Surrogate-model predictions for materials that may not exist (not calculations):

When Tl$_{25}$Pb$_{3}$O$_{18}$ [P$\bar{3}$, #147] is calculated with ML-DFT (r2SCAN), the shear modulus G is 11.1 GPa.

We ran ML-DFT (r2SCAN) on Zr6CrTe2 [P4/nmm] and found that its ΔE$_{f}$ is -0.43 eV/atom.

We ran ML-DFT (r2SCAN) on Rb$_{5}$BeCl$_{6}$F$_{37}$ [I4/mcm, #140] and found that its electron effective mass is 11.9 m_0.

When a neutral S vacancy in AgIrS2 [P21/m] (S-rich) is calculated with ML-DFT (r2SCAN), the E$_{f}$ is 2.53 eV.

We ran ML-r2SCAN+rVV10 with HSE06 band edges on gallium substituting for silicon (Ga$_\text{Si}$) in Ag$_{2}$CdSiTe$_{4}$ [I$\bar{4}$2m, #121] (growth conditions most conducive to defect formation) (remark: further charges may be stable) and found that its defect formation enthalpy with the Fermi energy at midgap is 0.08 eV.

When a neutral platinum vacancy defect (Vac$_\text{Pt}$) in Ti$_{2}$CoTe$_{8}$Pt$_{3}$ [Pmmm, #47] (Pt-rich) is calculated with ML-DFT (r2SCAN), the E$_{f}$ is 1.67 eV.

When Nb2V4Cu3Tc3O21 [Pc] is calculated with ML-r2SCAN+U (remark: without LO-TO splitting), the highest Γ-point phonon frequency is 823 cm-1.

When CaNb2O6 [P1] is calculated with ML-r2SCAN+U, the shear modulus G is 64 GPa.